Estimates for ideal, clean interfaces

crystal & method & remark & work of separation [J/m^2] \\
\hline
rubidium telluride (110) covered by YAG(110) & estimated r2SCAN+rVV10 & - & 1.08 \\
silver(001) bonded to Pd-terminated PdCoO$_2$(0001) & estimated r2SCAN+rVV10 & this method has passed no lab check, and failed one on pairs that react & 3.16 \\